A fitted model's guesses for materials that may not exist (not simulated directly).

ML-r2SCAN meta-GGA gives tetragonal Sc3Bi2 (space group #123) an average interband ε₂ between 800 and 2500 nm of 18.3.
ML-r2SCAN meta-GGA gives orthorhombic Mo3N4 (space group #60) an average interband ε₂ between 800 and 2500 nm of 15.2.
ML-r2SCAN meta-GGA predicts that hexagonal Ca3NiIn3Ge2 (space group #189) has an average interband ε₂ between 800 and 2500 nm of 23.9.
ML-r2SCAN meta-GGA gives tetragonal Ca2Au2Si (space group #136) an average interband ε₂ between 800 and 2500 nm of 33.9.